crystal  space group  system  functional  thermal diffusivity due to phonons [mm²/s]
orthorhombic In1 K5 O4  Pmmn  calculated at 300 K  ML-DFT (r2SCAN)  0.82
rhombohedral Cs1 Lu1 Se2  R-3m  calculated at 300 K  ML-r2SCAN+rVV10  2.30
trigonal Co2 F13 Ge2 Sn1  P3  calculated at 300 K  ML-r2SCAN+U  0.43
MgBeSi2P4  I-4  at 300 K  ML-DFT (r2SCAN)  21.3
rhombohedral K1 Pt2 S3  R-3m  calculated at 300 K  ML-DFT (r2SCAN)  2.07
trigonal Mn1 O9 Pr2 Sc2 Sr2  P3m1  calculated at 300 K  ML-DFT (r2SCAN)  0.93
trigonal In1 Nd1 O6 Se1  P-31c  calculated at 300 K  ML-DFT (r2SCAN)  2.51
trigonal Ca1 O8 Sn1 V2  P-3  calculated at 300 K  ML-DFT (r2SCAN)  0.94
Co2Sb3AsO8  C2/c  at 300 K  ML-r2SCAN+U  1.45
tetragonal Be1 Ca2 H14 Ti2  I4/mmm  calculated at 300 K  ML-DFT (r2SCAN)  4.9
PtGeAs  C2  at 300 K  ML-DFT (r2SCAN)  7.6
orthorhombic Ge1 Lu2 O5  Pnma  calculated at 300 K  ML-DFT (r2SCAN)  3.25
orthorhombic Ba2 Bi2 Mg1  Cmc2_1  calculated at 300 K  ML-r2SCAN+rVV10  1.46
triclinic Ga2 S6 Sn1 Sr1  P1  calculated at 300 K  ML-DFT (r2SCAN)  0.48
monoclinic H2 Li4 O3  Cm  calculated at 300 K  ML-DFT (r2SCAN)  1.82
orthorhombic Al2 Ba1 H11 Na3  P2_12_12  calculated at 300 K  ML-DFT (r2SCAN)  1.03